Values estimated by a neural network for possibly hypothetical materials

[ML-r²SCAN] Pt (space group Fm-3m), dilute Sc solute: solution enthalpy referenced to the pure solute element = -4.4 eV
[ML-r²SCAN] Sn (space group I41/amd), dilute Ni solute: solution enthalpy referenced to the pure solute element = 0.6 eV
[ML-r²SCAN] fcc Ge, single barium impurity atom: solution enthalpy referenced to the pure solute element = 1.9 eV